Output of a DFT surrogate for real and hypothetical materials

1. SnO₂(110) (P4₂/mnm) with a SnTe(111) (Fm-3m) overlayer, lattice match 2: ML-r2SCAN+rVV10 (remark: this method failed a lab check) work of separation 0.9 J/m^2
2. I4/mmm Y2BiO2(103) on P-4m2 InGaP2(100) [zincblende (110)]: ML-r2SCAN+rVV10 (remark: this method failed a lab check) work of separation 0.9 J/m^2
3. MgO(100) (Fm-3m) with a NaI(100) (Fm-3m) overlayer: ML-r2SCAN+rVV10 (remark: this method failed a lab check) work of separation 0.3 J/m^2
4. As₂Se₃(010) (P2₁/c) with a Ti₂InN(0001) (P6₃/mmc) overlayer: ML-r2SCAN+rVV10 (remark: this method failed a lab check) work of separation 3.4 J/m^2